# Values estimated by a neural network (not simulated directly)

an ML model of a learned potential run on glassy Al–Si–La–O (24.7 at.% Al, 9.9 at.% Si, 3.4 at.% La and 62 at.% O) finished: density = 3.11 g/cm³
an ML model of a learned potential run on glassy Si–La–Ti–Y–O (16.9 at.% Si, 13.3 at.% La, 3.2 at.% Ti, 2.5 at.% Y and 64 at.% O) finished: density = 4.28 g/cm³
an ML model of a learned potential run on glassy AsSbTe (atomic ratio As:Sb:Te = 9:3:88) finished: density = 5.84 g/cm³
an ML model of a learned potential run on glassy Si–Al–Y–O (28.5 at.% Si, 3.1 at.% Al, 2.7 at.% Y and 65.7 at.% O) finished: density = 2.42 g/cm³